According to ML-r²SCAN, Na3GaBr6 (space group P21/c) has an electronic contribution to the dielectric constant from r2SCAN of 3.23.
At the ML-r²SCAN level, CaSi2O5 (space group Pnma) shows a clamped-ion dielectric permittivity ε(∞) of 2.61.